# Properties predicted by machine learning for known or invented materials (not first-principles results)

Pt8Cu3Ag5 intermetallic (#82), (100) surface plane by an ML model of the study of adsorption in HSE06+D4 (starting from r2SCAN's structures) → adsorption energy of hydrogen from HSE06 with the D4 dispersion correction -0.77 eV
ScAl3C3 (0001) on top of Gd2Sn2O7 (110) by ML-r2SCAN+rVV10 (remark: this method failed a lab check) → work of separation W_sep 2.38 J/m²
LaAl0.5Sc0.5O3/CaSnO3 heterostructure on a (001) SrTiO3 substrate by an ML model of a dielectric-dependent hybrid+SOC (remark: this method failed a lab check) → CBO (second layer − the first layer) -2.06 eV
MgMn5Cr(AsO4)6 (P1) by ML-HSE → estimated energy gap 2.29 eV
CaGaSbSe (R3m), Se migration by the interstitial mechanism, path: the easiest by ML-r2SCAN+rVV10 on a learned potential's paths → migration barrier 0.50 eV
gallium vanadium oxide (GaVO4) (#141), substitutional H impurity at the O site by ML-r2SCAN with HSE06 band edges (remark: further charges may be stable) → acceptor ionization energy (0/−1) 4.03 eV
amorphous silicon barium oxynitride (Si0.64Ba0.36O0.854N0.524) by ML-r2SCAN+rVV10 (remark: a learned potential made the glass) → gravimetric density 3.99 g cm⁻³
lanthanum magnesium titanium nitride (LaMgTiN3) (#70) by ML-r²SCAN → conduction-band effective mass 0.52 m_0
amorphous Al0.87Ta0.13O1.63 by ML-r²SCAN (remark: a learned potential made the glass) → static dielectric constant ε_0 9.9
ScGa deposited on diamond (111) by ML-r2SCAN with HSE06 band edges (remark: this method failed a lab check) → n-type Schottky barrier height 4.00 eV
Na2BeGeTe4 (I-4) by ML-G0W0 with spin-orbit coupling → estimated energy gap 1.92 eV
tetragonal V5Si3(112) slab by ML-r²SCAN → work function Φ 3.92 eV
La2Si7O2 (#166) by ML-r²SCAN → κ_L (avg., isotopically pure, 300 K, r2SCAN-BTE) 15.8 W/m-K
GeTe (Fm-3m), (211) surface by ML-r²SCAN → ionization potential (IP) 4.61 eV
cadmium silver antimonide (CdAgSb) (#191) by ML-r²SCAN → shear modulus of elasticity 13.1 GPa
P41212 MgAs4(100) on Pnma NdRhO3(100) by ML-r2SCAN+rVV10 with HSE06 band edges (remark: 4f levels left out) → VBO (film − the substrate) 0.73 eV
GaSb/HgMgSe (Hg content 62.5%) heterostructure on a (001) InAs substrate by ML-HSE06+SOC (remark: this method failed a lab check) → CBO (second layer − the first layer) -0.88 eV
Pa2Mn4Cu3Te2O20 (Cmcm) by ML-HSE → estimated energy gap 2.59 eV
Zr3U3Ga2Ge4Te6 (P3m1) by ML-r2SCAN+rVV10 → formation enthalpy -0.80 eV per atom
CaY2HfSe6 (Imma) by ML-r2SCAN+rVV10 → estimated energy gap 1.33 eV
nickel fluoride (NiF2) (#136), migration of the F vacancy, ion charge: -1, path: the easiest by ML-r2SCAN on a learned potential's paths → migration barrier 0.79 eV
InGaP (In content 50%)/InGaP (In content 25%) heterostructure on a (001) InP substrate by ML-HSE06+SOC (remark: this method failed a lab check) → VBO (first layer − the second layer) -0.12 eV
scandium hafnium germanide (ScHfGe2) (#38) by ML-r²SCAN → bulk elastic modulus 117 GPa
In0.3125Al0.5Ga0.1875As/In0.75Al0.25As on In0.125Ga0.875P(001) by ML-HSE06+SOC (remark: this method failed a lab check) → VBO (first layer − the second layer) -0.27 eV